| Compound | Symmetry | Functional | Im ε_inter at ħω = 1.5 eV |
|---|---|---|---|
| HfNb2B4 | #71 | ML-r2SCAN meta-GGA | 27 |
| Zn2Pt2O7 | Fd-3m | ML-r2SCAN meta-GGA | 2.6 |
| Ba2Pd4InAs3 | #115 | ML-r2SCAN meta-GGA | 16 |
| Ta3CoB3 | Cmcm | ML-r2SCAN meta-GGA | 27 |
| BaAg2Rh4 | #65 | ML-r2SCAN meta-GGA | 29 |
| GaPtGe2 | I-42d | ML-r2SCAN meta-GGA | 20 |
| HfZrTe2S2 | #156 | ML-r2SCAN+rVV10 | 15 |
| Sr2Rh4GeSb3 | P-4m2 | ML-r2SCAN meta-GGA | 17 |
| Pd6PtZn | #148 | ML-r2SCAN meta-GGA | 30 |
| Mg5Si4Ge | #123 | ML-r2SCAN meta-GGA | 6 |
| Mg2Cu3Ge | R-3m | ML-r2SCAN meta-GGA | 31 |
| RhIn2Sn | P42/mnm | ML-r2SCAN+rVV10 | 35 |
| Mg5CuSn4Ge3Au | #115 | ML-r2SCAN meta-GGA | 15 |
| Ba3Bi | #123 | ML-r2SCAN meta-GGA | 9 |
| Na3Mg7In2 | #166 | ML-r2SCAN meta-GGA | 29 |
| PdCu2Au3In3 | P-62m | ML-r2SCAN meta-GGA | 19 |